formula & space group & method & result \\
\hline
Ru$_{3}$CdTi$_{12}$Zr$_{4}$ & Imm2, no. 44 & ML-r2SCAN & absorptive part of the interband relative permittivity at 2 eV 25.5 \\
In$_{8}$Zr$_{4}$Eu & I4/mmm, no. 139 & ML-r2SCAN & lowest plasmon energy ħω_pl 12.9 eV \\
W$_{2}$SnO$_{6}$ & P4$_{2}$/mnm, no. 136 & ML-r2SCAN+U & Debye temperature from the first moment of the phonon density of states 702 K \\
Y4GeSb2S & P2/m & ML-r2SCAN & elastic constant C$_{44}$ 60.2 GPa \\